Estimates from a network trained on simulations

ML-r2SCAN with HSE06 band edges run on Cd₈Os₃Nb₅O₂₈ (R3̄m, no. 166), rhodium incorporated on the osmium sublattice (remark: further charges may be stable) finished: acceptor level (-/0) above E_v = 0.80 eV
ML-HSE06 run on BaLu₂S₄ (Pnma, no. 62), vacant sulfur site (remark: further charges may be stable) finished: acceptor level (-/0) above E_v = 3.01 eV
ML-r2SCAN with HSE06 band edges run on dibarium trisilicate (P2₁/c, no. 14), cesium incorporated on the barium sublattice (remark: further charges may be stable) finished: acceptor level (-/0) above E_v = 1.73 eV
ML-HSE06 run on Al₂MoO₆ (P4₂/mnm, no. 136), nickel incorporated on the molybdenum sublattice (remark: further charges may be stable) finished: acceptor level (-/0) above E_v = 0.33 eV
ML-HSE06 run on beryllium pyrophosphate (Pnma, no. 62), beryllium antisite on the oxygen site (remark: further charges may be stable) finished: acceptor level (-/0) above E_v = 5.75 eV
ML-HSE06 run on Cd₃TeSe₂ (Fdd2, no. 43), nitrogen incorporated on the tellurium sublattice (remark: further charges may be stable) finished: acceptor level (-/0) above E_v = 0.04 eV
ML-DD-RSH-CAM run on NbGaSeS₃ (P1, no. 1), interstitial niobium (remark: further charges may be stable) finished: acceptor level (-/0) above E_v = 1.60 eV
ML-r2SCAN with HSE06 band edges run on Ag₂Mn₄O₉ (C2/m, no. 12), vacant silver site (remark: further charges may be stable) finished: acceptor level (-/0) above E_v = 0.41 eV